Estimates from a network trained on simulations for materials that may not exist (not calculations):

1. MgHfRuIn (102) surface (P4mm): ML-DFT-r2SCAN half the trace of the surface stress tensor (tensile positive) 1.55 N/m
2. Sr2Ge(001)/Nb(100) stack: ML-r2SCAN+rVV10 shortest interfacial contact distance 2.77 Å